Surrogate-model predictions

Calculations on the Y_B–H_i center in zinc-blende BN with ML-predicted HSE06 yield a binding energy (positive if they attract) (Y_B(0) + H_i(-1) → Y_B–H_i(-1)) of 0.87 eV.
With surrogate HSE06, we obtain for the W_Zn–Y_Zn center in InGaZnO4 [P2/m] (ordered alloy) a binding energy (positive if they attract) (W_Zn(+3) + Y_Zn(+1) → W_Zn–Y_Zn(+4)) of -0.8 eV.
Calculations on the Li_Sc–Ti_Sc center in C-type Sc2O3 with estimated HSE06 yield a binding energy (positive if they attract) (Li_Sc(-2) + Ti_Sc(-1) → Li_Sc–Ti_Sc(-3)) of -0.35 eV.
Calculations on the Al_Ga–N_As center in GaAs with ML-predicted HSE06 yield a binding energy (positive if they attract) (between neutral defects) of 0.27 eV.
Calculations on the K_Mg–P_Mg center in MgO with estimated HSE06 yield a binding energy (positive if they attract) (between neutral defects) of 5.5 eV.
With ML-predicted HSE06, we obtain for the Al_Zr–Co_i center in HfZrO4 [Pc] (ordered alloy) a binding energy (positive if they attract) (Al_Zr(0) + Co_i(+4) → Al_Zr–Co_i(+4)) of 1.33 eV.
With ML-HSE06, we obtain for the Cl_i–Li_i center in bixbyite Y2O3 a binding energy (positive if they attract) (between neutral defects) of 3.26 eV.
Calculations on Hf on Ga's site next to interstitial Ga in CuAu-I ordered InGaAs2 [P-4m2] (an ordered alloy) with surrogate HSE06 yield a binding energy (positive if they attract) (Fermi level at the valence band's top) of -0.45 eV.
Calculations on a vacancy of O next to interstitial Fe in wurtzite ZnO [P63mc] with estimated HSE06 yield a binding energy (positive if they attract) (v_O(+2) + Fe_i(+2) → v_O–Fe_i(+4)) of -1.48 eV.
Calculations on Ge on Zr's site next to interstitial Li in monoclinic ZrO2 [P21/c] with estimated HSE06 yield a binding energy (positive if they attract) (Ge_Zr(-2) + Li_i(+1) → Ge_Zr–Li_i(-1)) of 0.85 eV.
Calculations on the Be_Si–W_C center in 4H-SiC with estimated HSE06 yield a binding energy (positive if they attract) (Be_Si(-1) + W_C(+2) → Be_Si–W_C(+1)) of 2.67 eV.
Calculations on interstitial C next to interstitial Cu in zinc-blende CdTe [F-43m] with surrogate HSE06 yield a binding energy (positive if they attract) (C_i(0) + Cu_i(+1) → C_i–Cu_i(+1)) of 0.4 eV.
Calculations on the As_In–Si_In center in InP with ML-predicted HSE06 yield a binding energy (positive if they attract) (As_In(0) + Si_In(+1) → As_In–Si_In(+1)) of 0.19 eV.
With ML-estimated HSE06, we obtain for As on Se's site next to F on Se's site in zinc-blende ZnSe [F-43m] a binding energy (positive if they attract) (As_Se(-1) + F_Se(+1) → As_Se–F_Se(0)) of 0.58 eV.
With ML-estimated HSE06, we obtain for the Nb_Sn–O_i center in rutile SnO2 [P42/mnm] a binding energy (positive if they attract) (Nb_Sn(+1) + O_i(0) → Nb_Sn–O_i(+1)) of 0.6 eV.
With ML-estimated HSE06, we obtain for interstitial N paired with interstitial vanadium in Si a binding energy (positive if they attract) (Fermi level at the valence band's top) of 1.2 eV.
Calculations on the Br_O–Mg_In center in c-In2O3 with ML-HSE06 yield a binding energy (positive if they attract) (Br_O(+3) + Mg_In(0) → Br_O–Mg_In(+3)) of 1.45 eV.
Calculations on the Hf_Si–Fe_i center in α-quartz SiO2 with ML-predicted HSE06 yield a binding energy (positive if they attract) (between neutral defects) of 0.47 eV.
With ML-HSE06, we obtain for the P_Ga–V_Ga center in beta-Ga2O3 a binding energy (positive if they attract) (Fermi level at mid-gap) of 2.56 eV.
With ML-predicted HSE06, we obtain for the Cl_N–Cr_i center in AlN a binding energy (positive if they attract) (Cl_N(+1) + Cr_i(0) → Cl_N–Cr_i(+1)) of 1.14 eV.
With surrogate HSE06, we obtain for Cu on W's site next to a vacancy of S in 2H-WS2 [P63/mmc] a binding energy (positive if they attract) (Cu_W(0) + v_S(0) → Cu_W–v_S(0)) of 1.27 eV.
With estimated HSE06, we obtain for P on N's site next to Ti on Si's site in β-Si3N4 [P63/m] a binding energy (positive if they attract) (P_N(0) + Ti_Si(-2) → P_N–Ti_Si(-2)) of 0.55 eV.
Calculations on the C_Ce–Sn_Ce center in ceria (CeO2) [Fm-3m] with ML-predicted HSE06 yield a binding energy (positive if they attract) (C_Ce(+3) + Sn_Ce(+1) → C_Ce–Sn_Ce(+4)) of 0.53 eV.
Calculations on the Be_i–K_i center in anatase TiO2 [I41/amd] with estimated HSE06 yield a binding energy (positive if they attract) (Fermi level at mid-gap) of -0.13 eV.
With ML-estimated HSE06, we obtain for the N_Te–Y_Zn center in ZnTe a binding energy (positive if they attract) (N_Te(-1) + Y_Zn(+1) → N_Te–Y_Zn(0)) of 0.85 eV.
Calculations on Au on Ge's site next to interstitial Mn in diamond-cubic Ge [Fd-3m] with surrogate HSE06 yield a binding energy (positive if they attract) (Au_Ge(-1) + Mn_i(+2) → Au_Ge–Mn_i(+1)) of 1.33 eV.
With surrogate HSE06, we obtain for the Ti_Cu–Cr_i center in cuprite Cu2O a binding energy (positive if they attract) (Fermi level at the conduction band's bottom) of 0.78 eV.
With ML-HSE06, we obtain for the Fe_Hf–O_i center in ferroelectric orthorhombic HfO2 a binding energy (positive if they attract) (Fe_Hf(-1) + O_i(-2) → Fe_Hf–O_i(-3)) of 0.04 eV.
Calculations on the Se_N–F_i center in GaN with surrogate HSE06 yield a binding energy (positive if they attract) (Se_N(+1) + F_i(-1) → Se_N–F_i(0)) of 0.66 eV.
Calculations on the V_Si–Cl_i center in sinoite (Si2N2O) with surrogate HSE06 yield a binding energy (positive if they attract) (v_Si(-2) + Cl_i(-1) → v_Si–Cl_i(-3)) of 2.5 eV.
With surrogate HSE06, we obtain for the H_i–N_i center in cubic diamond (C) a binding energy (positive if they attract) (H_i(+1) + N_i(0) → H_i–N_i(+1)) of 2.8 eV.
With estimated HSE06, we obtain for the Nb_Ge–P_O center in argutite (GeO2) a binding energy (positive if they attract) (Nb_Ge(+1) + P_O(+5) → Nb_Ge–P_O(+6)) of -1.05 eV.